Task: estimate the ML-r2SCAN meta-GGA result for BaGa9TiO18B in P63/m, hexagonal.
Answer: isotropic average of the lattice thermal conductivity tensor at 300 K without isotopic disorder (phonon Boltzmann equation, r2SCAN meta-GGA) 4.1 W m⁻¹ K⁻¹

Q: What does ML-r2SCAN with hybrid band edges give for the gallium nitride–Ga0.8Ti0.2O1.16N0.29 interface (remark: a learned potential made the glass; this method failed a lab check)?
A: The electron tunneling barrier is 0.68 eV.